All results below come from a machine-learned surrogate that estimates what the named method would give; none is a calculation or measurement. Some random noise has been added.

With the ML-r2SCAN+rVV10 functional, the relaxed work of adhesion for Rh(001) on TiO2(110) (rutile structure) with an amount of sulfur equivalent to 1/4 ML where the two meet (remark: this method failed a lab check: a work of adhesion's change between two substrates) works out to 0.5 J/m².
The ML-r2SCAN value of the work of separation (relaxed separated slabs minus the joined interface, per unit area, with the impurity on its preferred side) for the Sn(100)/ZnAl2O4(001) (spinel structure) stack with 9.2e14 boron atoms per square centimetre between the layers (remark: not checked against measurements) is 1.0 J/m².
The table lists the ML-r2SCAN+rVV10 relaxed work of separation (cost per unit area of detaching the film, with the impurity on the more favourable face) for a layer of Pt(111) on a substrate of Ta3N5(110) (pseudobrookite structure) with 0.94 ML of boron sandwiched between them (remark: this method failed its lab check) as 2.5 J/m².
In the case of the Zn(0001)-on-TiO2(110) (rutile structure) interface carrying oxygen at an areal density of 5.2 nm^-2 (remark: this method failed a lab check: a work of adhesion's change between two substrates), the relaxed work of adhesion from ML-r2SCAN+rVV10 is 1.06 J/m².
With the ML-r2SCAN+rVV10 functional, the work of separation (relaxed separated slabs minus the joined interface, per unit area, with the impurity on its preferred side) for the Pd(001)-on-ZnO(10-10) (wurtzite structure) interface carrying 3.6 atoms/nm² of fluorine (remark: this method failed a lab check: a work of adhesion's change between two substrates) works out to about 1.4 J/m².
With ML-r2SCAN, the work of separation for NbN(001) (rock salt structure) covered first with carbon at a dose of 7.2e14 cm^-2 and then with Sn(100) (remark: not checked against measurements) is about 0.32 J/m².
The ML-r2SCAN work of separation after relaxation for CuAu(101) deposited over 1.2e15 atoms/cm² of carbon on WO2(100) (tugarinovite structure) (remark: not checked against measurements) is 0.9 J/m².
The value we adopt for the ML-r2SCAN work of adhesion (energy per area to part the interface into relaxed surfaces, leaving the impurity where the energy is lower) of an interface holding 6.0e14 atoms/cm² of chromium between Sn(100) and NbO(110) (niobium monoxide structure) (remark: not checked against measurements) is 2.3 J/m².
When Ni(111) deposited over nitrogen impurities at 8.3e14 cm⁻² on Bi2O3(-101) (bismite structure) (remark: not checked against measurements) is treated with ML-r2SCAN, the relaxed interfacial work of separation is 0.50 J/m².
In the case of the Au(001)/IrO2(110) (rutile structure) junction incorporating 5.0 atoms of fluorine per square nanometre (remark: not checked against measurements), the separation energy per unit area (after relaxation, impurity kept on the side that minimizes the energy) from ML-r2SCAN is about 0.9 J/m².
Note that the ML-r2SCAN relaxed separation work for Nb(110) on V2C(111) (ζ-Fe2N structure) with aluminum at 0.92 monolayer coverage trapped beneath the film (remark: not checked against measurements) is 3.37 J/m².
We report the ML-r2SCAN relaxed separation work for Re(0001) on La2SiO5(-101) (X1 oxyorthosilicate structure) with boron at a coverage of 0.82 ML between them (remark: not checked against measurements) as 1.0 J/m².
Next is the In(101)/Ni2Si(210) (Co2Si structure) stack with 8.9 atoms of oxygen per square nanometre between the layers (remark: this method has passed no lab check, and failed one on pairs that react), where ML-r2SCAN+rVV10 puts the work of separation (relaxed, with the impurity staying on whichever surface gives the lower energy) at about 1.61 J/m².
Evaluating the impurity-modified work of separation for the Cd(0001)/B-terminated NbB2(0001) (aluminium diboride structure) boundary decorated with 5.2e14 aluminum atoms per square centimetre (remark: this method has passed no lab check, and failed one on pairs that react) with ML-r2SCAN+rVV10 gives 2.2 J/m².
